Rough figures, taken from calculations and perturbed at random

[approximate HSE06 hybrid DFT] gallium nitride, P atom occupying a N lattice site adjacent to the N self-interstitial: pair binding energy (positive means attraction) for Fermi energy at the conduction band edge = 0.34 eV